Machine-learning estimates, not calculations

trigonal Ni₂In₃(101̄0)/tetragonal Mo₂N(101) | ML-estimated r2SCAN+rVV10 | separation work: 4.11 J m⁻²
hexagonal Pd₂Si(101̄0)/orthorhombic Ni₂Si(101) | ML-estimated r2SCAN+rVV10 | separation work: 3.27 J m⁻²
Ni(001) on La2O3(0001) (A-type sesquioxide structure) | ML-estimated r2SCAN+rVV10 (remark: this method failed a lab check: a work of adhesion's change between two substrates) | ideal work of separation (W_sep): 1.57 J m⁻²
hexagonal ThNi₂(0001)/cubic LaMg₃(111) | ML-estimated r2SCAN+rVV10 | separation work: 3.31 J m⁻²
cubic Mg₂Sn(110)/tetragonal SnO₂(110) | ML-estimated r2SCAN+rVV10 | separation work: 2.03 J m⁻²
tetragonal CoSn₂(100)/orthorhombic ZnGeN₂(100) | ML-estimated r2SCAN+rVV10 (remark: this method failed a lab check: work of separation) | separation work: 1.7 J m⁻²
hexagonal NaO(101̄0)/trigonal CuScS₂(112̄0) | ML-estimated r2SCAN+rVV10 | separation work: 1.21 J m⁻²
P63/mcm Sc5Si3(10-10) on I-42d CuAlS2(101) | ML-estimated r2SCAN+rVV10 (remark: this method failed a lab check: work of separation) | separation work: 2.05 J m⁻²